Learned estimates of DFT results for possibly hypothetical materials.

- film of Mo(110) on SrF2(111): ML-r²SCAN+rVV10 with HSE06 band edges barrier height ΦBn 2.9 eV
- film of W(110) on LaAlO3(10−10): ML-r²SCAN+rVV10 with HSE06 band edges barrier height ΦBn 1.6 eV
- Pb(111) on KCl(110) (rock salt structure): ML-r²SCAN+rVV10 with HSE06 band edges barrier height ΦBn 2.8 eV
- CoAl(110) on Ta2O5(110) (B-type pentoxide structure): ML-r²SCAN+rVV10 with HSE06 band edges barrier height ΦBn 1.5 eV